These calculated values have been blurred a little, so none is exact

approximate HSE06 predicts that Hf on Al's site next to N on O's site in α-Al2O3 (space group R-3c) has a binding energy (positive if they attract) (Hf_Al(+1) + N_O(-1) → Hf_Al–N_O(0)) of 0.17 eV.